Estimates for ideal, clean interfaces

Within surrogate r2SCAN+rVV10, a Fm-3m Co2FeAl(111)/I4/mmm Sr2ZnN2(110) stack (remark: this method failed a lab check: work of separation) is found to have a work of separation of 2.34 J m⁻².
a Pm-3m LiTl(100)/I-43d Sc4C3(110) stack was studied in surrogate r2SCAN+rVV10 (remark: this method failed a lab check: work of separation), where its work of separation equals 1.63 J m⁻².
a P4/nmm LaSF(001)/P42/mnm MgTa2O6(100) stack was studied in surrogate r2SCAN+rVV10, where its work of separation equals 0.94 J m⁻².
Within surrogate r2SCAN+rVV10, a Cmcm YSi(010)/Pnma MoGe2(001) stack is found to have a work of separation of 2.28 J m⁻².
Within surrogate r2SCAN+rVV10, a P6/mmm ScB2(10-11)/Pm-3m CoAl(110) stack is found to have a work of separation of 3.71 J m⁻².
Within surrogate r2SCAN+rVV10, P63/mmc Lu(0001) on Pnma PtSi(100) is found to have a work of separation of 4.33 J m⁻².
Ce(111) on top of orthorhombic perovskite-type SrSnO3(001) was studied in surrogate r2SCAN+rVV10 (remark: this method failed a lab check: a work of adhesion's change between two substrates), where its work of separation equals 3.66 J m⁻².
a R3m GeTe(11-20)/I41/a CaWO4(101) stack was studied in surrogate r2SCAN+rVV10, where its work of separation equals 0.42 J m⁻².
an Im-3m Li(111)/P6/mmm TaB2(10-11) stack was studied in surrogate r2SCAN+rVV10, where its work of separation equals 2.24 J m⁻².
Within surrogate r2SCAN+rVV10, Ca(001) on top of MnP-type NiSi(111) (remark: this method has passed no lab check, and failed one on pairs that react) is found to have a work of separation of 2.35 J m⁻².
a P63/mmc GaSe(0001)/Pnnm PtO2(010) stack was studied in surrogate r2SCAN+rVV10, where its work of separation equals 0.4 J m⁻².
Within surrogate r2SCAN+rVV10, a Pm-3m ScAl3(100)/Pm-3m UO3(100) stack (remark: this method failed a lab check: work of separation) is found to have a work of separation of 2.85 J m⁻².
Within surrogate r2SCAN+rVV10, a Cmcm AgCuS(100)/Fm-3m AgBr(111) stack is found to have a work of separation of 0.55 J m⁻².
Within surrogate r2SCAN+rVV10, a Cmcm BaPd(010)/P63/mmc Lu(10-10) stack is found to have a work of separation of 1.62 J m⁻².
a P63/mmc Co(10-10)/Fm-3m KH(100) stack was studied in surrogate r2SCAN+rVV10 (remark: this method failed a lab check: work of separation), where its work of separation equals 1.45 J m⁻².
Within surrogate r2SCAN+rVV10, a R-3c Ti2O3(0001)/Fm-3m LaH2(111) stack is found to have a work of separation of 1.64 J m⁻².
a Pm-3m Ti3InN(100)/I4/mmm SrGa4(103) stack was studied in surrogate r2SCAN+rVV10, where its work of separation equals 2.22 J m⁻².
Within surrogate r2SCAN+rVV10, a Fd-3m C(100)/I-42d CuBS2(101) stack is found to have a work of separation of 2.08 J m⁻².
a Pm-3m ErMg(111)/Fm-3m BaS(100) stack was studied in surrogate r2SCAN+rVV10 (remark: this method failed a lab check: work of separation), where its work of separation equals 1.02 J m⁻².
a Pm-3m Ti3AlN(110)/P42/ncm AuI(001) stack was studied in surrogate r2SCAN+rVV10 (remark: this method failed a lab check: work of separation), where its work of separation equals 2.05 J m⁻².
a P63/mmc Tm(10-10)/Pnma Ni2Ge(100) stack was studied in surrogate r2SCAN+rVV10, where its work of separation equals 3.58 J m⁻².
Within surrogate r2SCAN+rVV10, a Fm-3m Co(111)/Fm-3m Xe(111) stack (remark: this method failed a lab check: work of separation) is found to have a work of separation of 0.33 J m⁻².
Within surrogate r2SCAN+rVV10, an I4/mmm TiGa3(001)/Pnma Cr3C(011) stack is found to have a work of separation of 4.34 J m⁻².
Within surrogate r2SCAN+rVV10, a P4/mbm Ta3B2(110)/P6/mmm ZrB2(10-11) stack is found to have a work of separation of 4.92 J m⁻².
Within surrogate r2SCAN+rVV10, a Fm-3m Pd(110)/Pm-3n Mo3Si(100) stack is found to have a work of separation of 4.92 J m⁻².
Within surrogate r2SCAN+rVV10, Cd(0001) on GeO2(110) (rutile structure) (remark: this method failed a lab check: a work of adhesion's change between two substrates) is found to have a work of separation of 0.7 J m⁻².
Within surrogate r2SCAN+rVV10, a P4/nmm ZrS(001)/Cmcm CaTi2O4(001) stack is found to have a work of separation of 1.03 J m⁻².
a Fm-3m PrN(100)/P4/nmm BiOF(001) stack was studied in surrogate r2SCAN+rVV10, where its work of separation equals 1.13 J m⁻².
Within surrogate r2SCAN+rVV10, P63/mcm Hf5Al3N(10-10) on P4/nmm SnO(001) (remark: this method failed a lab check: work of separation) is found to have a work of separation of 1.08 J m⁻².
Within surrogate r2SCAN+rVV10, a Fm-3m Au(100)/F-43m BAs(100) stack (remark: this method failed a lab check: work of separation) is found to have a work of separation of 2 J m⁻².
a Pm-3m ScAl3(100)/P42/mnm ZnF2(100) stack was studied in surrogate r2SCAN+rVV10 (remark: this method failed a lab check: work of separation), where its work of separation equals 1.79 J m⁻².
Within surrogate r2SCAN+rVV10, Pm-3m LuMg(111) on F-43m AlSb(100) (remark: this method failed a lab check: work of separation) is found to have a work of separation of 2.65 J m⁻².